Values estimated by a neural network for materials that may not exist (not calculations)

ML-r2SCAN+rVV10 predicts that Y6GeSi2S3 [C2/m] has a lowest free-carrier plasma energy of 2.08 eV.
ML-r2SCAN gives hexagonal Zn9Ga3Ag10 intermetallic [P6/mmm, #191] a lowest free-carrier plasma energy of 5.18 eV.
ML-r2SCAN gives hexagonal YPtGa3 intermetallic [P-62m, #189] a lowest free-carrier plasma energy of 4.05 eV.
ML-r2SCAN gives tetragonal Sc4Ti8Mn3Al intermetallic [P4/mmm, #123] a lowest free-carrier plasma energy of 1.37 eV.
ML-r2SCAN predicts that Hf4C2BiSe [P-6m2] has a lowest free-carrier plasma energy of 2.38 eV.
ML-r2SCAN predicts that BaSrTiPPt2 [P63/mmc] has a lowest free-carrier plasma energy of 1.07 eV.
ML-r2SCAN gives orthorhombic La3BC2N [Cmcm, #63] a lowest free-carrier plasma energy of 1.86 eV.
ML-r2SCAN predicts that orthorhombic Nb9CoAg2Ge3 (niobium cobalt silver germanide) [Fddd, #70] has a lowest free-carrier plasma energy of 1.78 eV.